ML-r2SCAN+rVV10 with HSE06 band edges predicts that P21 HfZrO4(001) [ferroelectric hafnia (100)] on P-3m1 La2O3(0001) has a valence offset (film less substrate) of -0.72 eV.
ML-r2SCAN+rVV10 with HSE06 band edges gives tetragonal Ag2BaGeS4 (100) covered by rhombohedral thorium(IV) nitride (0001) a valence offset (film less substrate) of -0.12 eV.
ML-r2SCAN+rVV10 with HSE06 band edges predicts that rhombohedral RbHoSe2 (0001) covered by gallium selenide (0001) [P6_3/mmc] (remark: 4f levels left out) has a valence offset (film less substrate) of -1.65 eV.
ML-r2SCAN+rVV10 with HSE06 band edges gives orthorhombic tantalum(V) nitride (001) covered by rhombohedral antimony telluride (0001) a valence offset (film less substrate) of 0.24 eV.
ML-r2SCAN+rVV10 with HSE06 band edges gives tetragonal PZT 50/50 (110) [perovskite (100)] covered by fluorite thorium dioxide (110) a valence offset (film less substrate) of -1.05 eV.
ML-r2SCAN+rVV10 with HSE06 band edges predicts that monoclinic lanthanum tantalate (100) covered by trigonal aluminum phosphate (0001) has a valence offset (film less substrate) of -0.70 eV.
ML-r2SCAN+rVV10 with HSE06 band edges predicts that F-43m BeSe(111)A on R-3m CdCl2(0001), fit 2 has a valence offset (film less substrate) of 3.69 eV.
ML-r2SCAN+rVV10 with HSE06 band edges predicts that tetragonal bismuth oxyfluoride (001) covered by monoclinic nickel phosphorus trisulfide (001) has a valence offset (film less substrate) of 0.67 eV.
ML-r2SCAN+rVV10 with HSE06 band edges gives monoclinic gallium oxide (100) covered by orthorhombic BaCu2Se2 (001) a valence offset (film less substrate) of 3.33 eV.
ML-r2SCAN+rVV10 with HSE06 band edges predicts that orthorhombic BaB2Se6 (001) covered by rock-salt lithium iodide (100) has a valence offset (film less substrate) of -0.14 eV.
ML-r2SCAN+rVV10 with HSE06 band edges gives Pnnm OsSb2(010) on P42/nmc ZrO2(001) a valence offset (film less substrate) of 3.48 eV.
ML-r2SCAN+rVV10 with HSE06 band edges predicts that P-62m CaAgAs(10-10) on Fm-3m PbTe(100) has a valence offset (film less substrate) of 1.03 eV.
ML-r2SCAN+rVV10 with HSE06 band edges gives cubic cesium fluoride (100) covered by tetragonal KInTe2 (100) a valence offset (film less substrate) of 1.64 eV.
ML-r2SCAN+rVV10 with HSE06 band edges gives cubic boron phosphide (110) covered by rhombohedral In5Cl9 (10-11) a valence offset (film less substrate) of -1.58 eV.
ML-r2SCAN+rVV10 with HSE06 band edges gives tetragonal hafnium oxide (100) covered by rhombohedral aluminum fluoride (11-20), coincidence cell 3 a valence offset (film less substrate) of -4.31 eV.
ML-r2SCAN+rVV10 with HSE06 band edges gives cubic boron arsenide (110) covered by monoclinic lead sesquioxide (100), coincidence cell 3 a valence offset (film less substrate) of -1.06 eV.